Within ML-r²SCAN, Zr2RhTe4 (space group Fd-3m) is found to have an estimated E_gap of 0.0 eV.

a film of P-3m1 CaMg2Sb2(10-11) on I4/mmm Ba2HfS4(001) was studied in ML-r²SCAN+rVV10 (remark: this method failed a lab check), where its ideal work of separation equals 0.6 J/m2.

BaSnGeAs2 (space group Pmmm) was studied in ML-r²SCAN+rVV10, where its estimated E_gap equals 0.0 eV.

La2Ge4Te2Ir7 (space group P-4) was studied in ML-r²SCAN+rVV10, where its estimated E_gap equals 0.0 eV.